According to ML-r²SCAN, Cs3Sr2Br6Cl in C2/c has a hole mass of 6.0 m_e.

According to ML-r2SCAN+rVV10, Sb2OSe2 in C2/m has a hole mass of 0.85 m_e.

According to ML-r²SCAN, Cs2 F5 Sc1 in P4/mmm, no. 123 has a hole mass of 7.3 m_e.

At the ML-r2SCAN+rVV10 level, C₇H₈ClSiO₃S in Cc, no. 9 shows a hole mass of 8.5 m_e.

At the ML-r²SCAN level, Ac1 Cu1 O6 Pu1 in C2, no. 5 shows a hole mass of 9.3 m_e.

At the ML-r2SCAN+U level, Cu4 Nb3 O12 Os1 in R3̄, no. 148 shows a hole mass of 4.3 m_e.

At the ML-r2SCAN+rVV10 level, Br6 Li2 Po1 in P3̄1m, no. 162 shows a hole mass of 1.99 m_e.

According to ML-r²SCAN, As1 Lu1 P4 in P2₁/m, no. 11 has a hole mass of 0.66 m_e.